Machine-learning estimates, not calculations

According to estimated HSE06, Cd atom at an interstitial site in charge state 0 in SiC (F-43m) (3C) has a diffusion barrier of 1.62 eV.

At the estimated r2SCAN level, Ni_Zr–V_Zr pair carrying total charge +2 in ZrO2 (tetragonal) shows a migration barrier of 2.99 eV.